Machine-learning estimates, not calculations

I4/mmm VNi3(112) on Pm-3m TiRu(111) was studied in ML-predicted r2SCAN+rVV10, where its work of separation W_sep equals 4.51 J/m2.

HfSi(110) on NbAs(103) was studied in ML-predicted r2SCAN+rVV10, where its work of separation W_sep equals 2.31 J/m2.

PtGe2(010) on GaAs(100) was studied in ML-predicted r2SCAN+rVV10 (remark: this method failed a lab check: work of separation), where its work of separation W_sep equals 1.49 J/m2.

P-4m2 HgCdTe2(100) [zincblende (110)] on Fd-3m Si(100) was studied in ML-predicted r2SCAN+rVV10, where its work of separation W_sep equals 1.41 J/m2.

a Pt(001)/Sr-terminated SrMoO3(001) stack was studied in ML-predicted r2SCAN+rVV10 (remark: this method has passed no lab check, and failed one on pairs that react), where its work of separation W_sep equals 2.01 J/m2.

P63/mmc Co(10-11) on Pnma BaCl2(001) was studied in ML-predicted r2SCAN+rVV10 (remark: this method failed a lab check: work of separation), where its work of separation W_sep equals 0.7 J/m2.

RhTe(10-10) on PtGe(101) was studied in ML-predicted r2SCAN+rVV10, where its work of separation W_sep equals 1.45 J/m2.

Mg(10-11) on Mo3Ge(100) was studied in ML-predicted r2SCAN+rVV10, where its work of separation W_sep equals 2.5 J/m2.